Surrogate-model predictions

surrogate r²SCAN+rVV10 run on ScB₂ (112̄0) [P6/mmm] on a Zr₂Si (101) [I4/mcm] substrate finished: work of separation = 3.22 J m-2
surrogate r²SCAN+rVV10 run on Lu (0001) [P6₃/mmc] on a KNbO₃ (100) [Amm2] substrate (remark: this method failed a lab check: work of separation) finished: work of separation = 1 J m-2